Compound  Space group  Case  Theory  Remark  (0/1−) thermodynamic transition level above the valence band edge [eV]
Zr₃O₃N₂  #8  Sn atom occupying a Zr lattice site  ML-HSE06  further charges may be stable  3.45
Ag2BeGeS4  I-4  Li on Be's site  ML-r2SCAN with HSE06 band edges  further charges may be stable  0.21
Cu4SiP8  I41/a  C on P's site  ML-r2SCAN with HSE06 band edges  further charges may be stable  0.12
ZnAl₂SnN₄  #121  missing N atom  ML-DD-RSH-CAM  further charges may be stable  3.80
Mn₂V₂O₇  #15  missing vanadium atom  ML-HSE06  further charges may be stable  1.30
CsNaTe  P4/nmm  N on Te's site  ML-r2SCAN+rVV10 with HSE06 band edges  further charges may be stable  2.48
CaZn₃O₄  #38  N atom occupying an O lattice site  ML-r2SCAN with HSE06 band edges  further charges may be stable  1.78
CsKCdF₄  #107  S atom occupying a F lattice site  ML-HSE06  further charges may be stable  3.06